Properties predicted by machine learning for known or invented materials (not first-principles results).

ML-r2SCAN+rVV10 and r2SCAN gives Hf10 O6 S9 Se2 Te3 in P-3m1, No. 164 an effective LO phonon energy ħω_LO of 41.9 meV.

ML-r2SCAN gives O4 Sc1 Y1 in P2/c, No. 13 an effective LO phonon energy ħω_LO of 69.9 meV.

ML-r2SCAN+rVV10 and r2SCAN predicts that F2 Hf1 O1 in Pca21, No. 29 has an effective LO phonon energy ħω_LO of 65.0 meV.

ML-r2SCAN predicts that Ga1 Li1 O2 in P21/c, No. 14 has an effective LO phonon energy ħω_LO of 78.3 meV.

ML-r2SCAN+rVV10 and r2SCAN gives As3 Cs6 H10 Ir1 Pd2 in Cm, No. 8 an effective LO phonon energy ħω_LO of 14.1 meV.

ML-r2SCAN gives Ga4 Mn1 O7 in C2/c, No. 15 an effective LO phonon energy ħω_LO of 56.3 meV.

ML-r2SCAN gives O6 Ta2 Zn1 in R3, No. 146 an effective LO phonon energy ħω_LO of 78.5 meV.

ML-r2SCAN predicts that K1 S4 Sn1 Y1 in Imma, No. 74 has an effective LO phonon energy ħω_LO of 32.3 meV.